Estimates for ideal, clean interfaces

P4/mbm Nb₃Si₂ (110)/F4̄3m BAs (110) stack by ML-r2SCAN+rVV10 (remark: this method failed a lab check: work of separation) → ideal work of separation 3.76 J/m^2
Pbcn Mo₂C (111)/I4/mmm Sr₃Ti₂O₇ (001) stack by ML-r2SCAN+rVV10 (remark: this method failed a lab check: work of separation) → ideal work of separation 1.4 J/m^2
Fm3̄m PbF₂ (110)/Pca2₁ HfO₂ (110) stack by ML-r2SCAN+rVV10 → ideal work of separation 1.49 J/m^2
R3̄c Cr₂O₃ (011̄2)/Fm3̄m Cs₂ZrCl₆ (100) stack by ML-r2SCAN+rVV10 → ideal work of separation 0.29 J/m^2
P-3m1 Sc2C(0001) on Fm-3m PbS(100) by ML-r2SCAN+rVV10 (remark: this method failed a lab check: work of separation) → ideal work of separation 2.6 J/m^2
Cmcm SrSn (010)/Im3̄m Mo (111) stack by ML-r2SCAN+rVV10 → ideal work of separation 1.75 J/m^2
Ccce AuSn4(010) on Pm-3m ZrRh3(111) by ML-r2SCAN+rVV10 → ideal work of separation 2.9 J/m^2
Pnma HfSi (210)/I4₁md NbAs (001) stack by ML-r2SCAN+rVV10 → ideal work of separation 3.57 J/m^2
Fm-3m Cu(111) on Pm-3m LaSn3(100) by ML-r2SCAN+rVV10 → ideal work of separation 2.18 J/m^2
Pm3̄m Ni₃Si (111)/P6₃/mmc V₂GaC (0001) stack by ML-r2SCAN+rVV10 → ideal work of separation 5.46 J/m^2
berlinite-type AlPO₄ (101̄2)/Pt (111) interface by ML-r2SCAN+rVV10 (remark: this method failed a lab check: a work of adhesion's change between two substrates) → ideal work of separation 0.72 J/m^2
I4/mmm In(001) on Pnnm PtGe2(110) by ML-r2SCAN+rVV10 → ideal work of separation 1.29 J/m^2
P4/mmm TiAl (101)/P6₃/mmc AuSn (0001) stack by ML-r2SCAN+rVV10 → ideal work of separation 2.71 J/m^2
Fm3̄m Ac (110)/Pm3̄m ScRh₃ (110) stack by ML-r2SCAN+rVV10 → ideal work of separation 3.83 J/m^2
P6/mmm ZrB₂ (0001)/6H SiC (0001)B stack by ML-r2SCAN+rVV10 (remark: this method failed a lab check: work of separation) → ideal work of separation 6.19 J/m^2
P4/mmm FePt(100) on Fm-3m Co2MnAl(100) by ML-r2SCAN+rVV10 → ideal work of separation 5.22 J/m^2